All values below are estimates from a machine-learned model of what the named method would give, not calculations or measurements. Some random noise has been added.

If surrogate hybrid DFT (HSE06) is used for the Hf_Zn-Zn_i complex in zinc(II) oxide (ZnO), the resulting pair binding energy for neutral pair from neutral constituents (positive means attraction) is -0.11 eV.
[surrogate hybrid DFT (HSE06)] The E_bind for neutral defects (positive if bound) for F on the As site neighboring vanadium on the In site in CuAu-I ordered In0.5Ga0.5As (alloy in an ordered configuration) is 0.10 eV.
Surrogate hybrid DFT (HSE06) pairing energy (neutral defects, positive means attraction) for Te on O's site next to interstitial Fe in Si2N2O (Cmc21): about 0.49 eV.
Surrogate hybrid DFT (HSE06) complex binding energy (positive if bound) for neutral pair from neutral constituents for the Ca–Co complex (Ca_Al–Coᵢ) in rhombohedral LaAlO₃ (R3̄c): about 4.51 eV.
Property: binding energy (positive = bound) for neutral defects; system: the oxygen–cadmium complex (O<sub>i</sub>–Cd<sub>Si</sub>) in zircon (ZrSiO<sub>4</sub>); surrogate hybrid DFT (HSE06) value: 1.51 eV.
This section concerns Cl on P's site next to interstitial Zr in zinc-blende InP (F-43m), whose E_b (energy released on pairing) for neutral pair from neutral constituents in surrogate hybrid DFT (HSE06) is 0.6 eV.
